Surrogate-model predictions

Q: What does ML-predicted HSE06 give for Cl on N's site next to interstitial Cr in wurtzite GaN (space group P63mc)?
A: The binding energy of the complex formed via Cl_N(+2) + Cr_i(0) → Cl_N–Cr_i(+2) is 0.25 eV.

Task: estimate the surrogate HSE06 result for O on N's site next to interstitial O in orthorhombic Si2N2O.
Answer: binding energy (Fermi level at the conduction band's bottom) -0.76 eV

Task: estimate the surrogate HSE06 result for a nearest-neighbor pair of a Ni interstitial and substitutional Se on the S sublattice in 2H-MoS2 (space group P63/mmc).
Answer: binding energy (Fermi level at mid-gap) -0.08 eV

Q: What does ML-estimated HSE06 give for a complex of Sc at a Zn site and a Mn atom at an interstitial site in wurtzite ZnO (space group P63mc)?
A: The binding energy with pair and constituents neutral is 0.21 eV.